Neural-network predictions for known or invented materials (not simulated directly):

tetragonal AgAuF4(100) deposited on tetragonal PbF4(001) by ML-r2SCAN+rVV10 (remark: this method failed a lab check) => work of separation 0.55 J/m²
fcc Ni(100) deposited on cubic CsBr(110) by ML-r2SCAN+rVV10 (remark: this method failed a lab check) => work of separation 0.65 J/m²
body-centered cubic K(100) deposited on tetragonal Mo5Si3(110) by ML-r2SCAN+rVV10 (remark: this method failed a lab check) => work of separation 1.11 J/m²
orthorhombic CuSe2(010) deposited on rhombohedral InF3(01-12), lattice match 2 by ML-r2SCAN+rVV10 (remark: this method failed a lab check) => work of separation 0.39 J/m²
orthorhombic Fe3Al2Si4(001) deposited on B2 NdHg(111) by ML-r2SCAN+rVV10 (remark: this method failed a lab check) => work of separation 2.90 J/m²
orthorhombic SnS(100) deposited on rhombohedral LaAlO3(10-14) by ML-r2SCAN+rVV10 (remark: this method failed a lab check) => work of separation 0.54 J/m²
cubic YMg(100) deposited on tetragonal Ba4As2O(001) by ML-r2SCAN+rVV10 (remark: this method failed a lab check) => work of separation 0.96 J/m²
orthorhombic NiFe2O4(100) [spinel (110)] deposited on bct In(110) by ML-r2SCAN+rVV10 (remark: this method failed a lab check) => work of separation 1.51 J/m²
cubic pyrochlore Ca2Ta2O7(100) deposited on rhombohedral MoS2(0001) by ML-r2SCAN+rVV10 (remark: this method failed a lab check) => work of separation 0.36 J/m²
hexagonal Ti(0001) deposited on orthorhombic Bi2TeO6(110) by ML-r2SCAN+rVV10 (remark: this method failed a lab check) => work of separation 6.34 J/m²
I4/mmm Ba2ZrO4(001) on Pbam Bi2Al4O9(001) by ML-r2SCAN+rVV10 (remark: this method failed a lab check) => work of separation 0.70 J/m²
orthorhombic AlGaN2(010) [wurtzite (10-10)] deposited on hexagonal BaAgSb(10-12) by ML-r2SCAN+rVV10 (remark: this method failed a lab check) => work of separation 1.23 J/m²
Pnma Ca2Sn(001) on Fd-3m Si(110), fit 3 by ML-r2SCAN+rVV10 (remark: this method failed a lab check) => work of separation 1.77 J/m²
L12 PaIr3(100) deposited on hexagonal WC(10-10) by ML-r2SCAN+rVV10 (remark: this method failed a lab check) => work of separation 5.76 J/m²
palmierite-type Ba3V2O8(0001) deposited on orthorhombic BaZnF4(010) by ML-r2SCAN+rVV10 (remark: this method failed a lab check) => work of separation 0.61 J/m²
Fm-3m HoAs(100) on P-3m1 SnSe2(0001), fit 2 by ML-r2SCAN+rVV10 (remark: this method failed a lab check) => work of separation 0.61 J/m²
Cmcm CaTi2O4(001) on P63/mmc TaS2(0001) by ML-r2SCAN+rVV10 (remark: this method failed a lab check) => work of separation 1.99 J/m²
tetragonal Pb2ZrTiO6(100) [perovskite (110)] deposited on Ga3VSe4(100) (P-43m) by ML-r2SCAN+rVV10 (remark: this method failed a lab check) => work of separation 0.84 J/m²
cubic Si(110) deposited on fluorite-type RaF2(110) by ML-r2SCAN+rVV10 (remark: this method failed a lab check) => work of separation 0.81 J/m²
cubic Cu3NbSe4(110) deposited on cubic TiN(100) by ML-r2SCAN+rVV10 (remark: this method failed a lab check) => work of separation 0.92 J/m²
F-43m InAs(110) on P3221 SiO2(10-10) by ML-r2SCAN+rVV10 (remark: this method failed a lab check) => work of separation 1.39 J/m²
face-centered cubic Pt(111) deposited on trigonal Tm2O2S(0001) by ML-r2SCAN+rVV10 (remark: this method failed a lab check) => work of separation 1.42 J/m²
SnSe(100) (Pnma) deposited on rhombohedral IrF3(01-12) by ML-r2SCAN+rVV10 (remark: this method failed a lab check) => work of separation 1.22 J/m²
bct In(101) deposited on fcc Cu(110), lattice match 4 by ML-r2SCAN+rVV10 (remark: this method failed a lab check) => work of separation 2.30 J/m²